# A fitted model's guesses for known or invented materials (not simulated directly)

* P3221 SiO2(01-11) on Pnma P2O5(100): ML-r²SCAN+rVV10 (remark: this method failed a lab check) interfacial work of separation 0.81 J m-2
* cubic SrN2O6 (100)/tetragonal CuGaS2 (101): ML-r²SCAN+rVV10 (remark: this method failed a lab check) interfacial work of separation 0.31 J m-2
* rhombohedral Bi2Te3 (0001)/tetragonal Ba3SiO5 (001): ML-r²SCAN+rVV10 (remark: this method failed a lab check) interfacial work of separation 0.52 J m-2
* X1-La2SiO5 (10-1)/β-NaN3 (01-12): ML-r²SCAN+rVV10 (remark: this method failed a lab check) interfacial work of separation 0.67 J m-2
* cubic NaBr (100)/α-Pt2Si (101): ML-r²SCAN+rVV10 (remark: this method failed a lab check) interfacial work of separation 0.56 J m-2
* monoclinic Nb2Se (001)/hexagonal ZnO (0001)A, lattice match 2: ML-r²SCAN+rVV10 (remark: this method failed a lab check) interfacial work of separation 1.70 J m-2
* α-CdP2 (010)/tetragonal NbP (001): ML-r²SCAN+rVV10 (remark: this method failed a lab check) interfacial work of separation 2.60 J m-2
* trigonal Ta2C (0001)/tetragonal CuGaSe2 (103), lattice match 2: ML-r²SCAN+rVV10 (remark: this method failed a lab check) interfacial work of separation 3.04 J m-2